These calculated values have been blurred a little, so none is exact.

Within the approximate DFT-HSE06 approximation, the metastable transition level below conduction band (+1/0) for H at an interstitial site adjacent to a F-for-O substitution in HfO₂ (Pca2₁, no. 29) takes the value about 3.9 eV.
For a system consisting of a S-for-As substitution adjacent to a S-for-As substitution in cubic GaAs (remark: the host may rearrange around S_As–S_As(0)), the approximate DFT-HSE06 metastable transition level below conduction band (+1/0) is about 0.95 eV.
Approximate DFT-HSE06 puts the metastable transition level below conduction band (0/-1) for H at an interstitial site adjacent to an Al-for-Si substitution in α-quartz SiO₂ at about 0.4 eV.
For H at an interstitial site adjacent to a P-for-Si substitution in 4H-SiC, the metastable transition level below conduction band (+1/0) expected from approximate DFT-HSE06 is about 2.6 eV.
For a N self-interstitial adjacent to a S-for-N substitution in wurtzite AlN (remark: S_N–N_i(+4) has rearranged away from the named sites; S_N–N_i(+4) may not be converged), the approximate DFT-HSE06 metastable transition level below conduction band (+4/+3) is 4.2 eV.
For the metastable transition level below conduction band (-3/-4) of a vacancy on the O sublattice adjacent to a vacancy on the O sublattice in ordered Hf₀.₅Zr₀.₅O₂ (Pc, no. 7, compositionally ordered alloy), approximate DFT-HSE06 yields -0.14 eV.
We consider Si on C's site next to interstitial F in 4H-SiC (P63mc), for which the approximate DFT-HSE06 metastable transition level below conduction band (+2/+1) is 2.93 eV.
With the approximate DFT-HSE06 functional, the metastable transition level below conduction band (-1/-2) for H at an interstitial site adjacent to a vacancy on the Ge sublattice in hexagonal GeO₂ (remark: v_Ge–H_i can rearrange into a lower defect) works out to about 1.04 eV.
